Output of a DFT surrogate (not simulated directly)

amorphous Ti0.9Sm0.1O1.19N0.51 on monolayer MoTe2 / ML-r2SCAN with hybrid band edges (remark: a learned potential made the glass; this method failed a lab check; 4f levels left out) / conduction band lineup (Ti0.9Sm0.1O1.19N0.51 measured from MoTe2): 0.1 eV
GaP with an amorphous La0.9B0.1O0.91N0.39 overlayer / ML-r2SCAN with hybrid band edges (remark: a learned potential made the glass; this method failed a lab check) / conduction band lineup (La0.9B0.1O0.91N0.39 measured from GaP): 0.5 eV
1L-MoS2 with an amorphous Ca2Tm2O5 overlayer / ML-r2SCAN with hybrid band edges (remark: a learned potential made the glass; this method failed a lab check; 4f levels left out) / conduction band lineup (Ca2Tm2O5 measured from MoS2): 3.3 eV
4H-SiC with an amorphous Ga0.8La0.2O1.5 overlayer / ML-r2SCAN with hybrid band edges (remark: a learned potential made the glass; this method failed a lab check) / conduction band lineup (Ga0.8La0.2O1.5 measured from 4H-SiC): -0.5 eV
4H-SiC with an amorphous Ti0.6Ga0.4O1.8 overlayer / ML-r2SCAN with hybrid band edges (remark: a learned potential made the glass; this method failed a lab check) / conduction band lineup (Ti0.6Ga0.4O1.8 measured from 4H-SiC): -0.1 eV
AlGaAs2 with an amorphous Sc0.8Mg0.2O1.4 overlayer / ML-r2SCAN with hybrid band edges (remark: a learned potential made the glass; this method failed a lab check) / conduction band lineup (Sc0.8Mg0.2O1.4 measured from AlGaAs2): 1.3 eV
amorphous Tb0.5Si0.5O0.7N0.7 on GaN / ML-r2SCAN with hybrid band edges (remark: a learned potential made the glass; this method failed a lab check; 4f levels left out) / conduction band lineup (Tb0.5Si0.5O0.7N0.7 measured from GaN): 1.7 eV
amorphous Ta0.7Ga0.3O2.2 on 4H-SiC / ML-r2SCAN with hybrid band edges (remark: a learned potential made the glass; this method failed a lab check) / conduction band lineup (Ta0.7Ga0.3O2.2 measured from 4H-SiC): 0.5 eV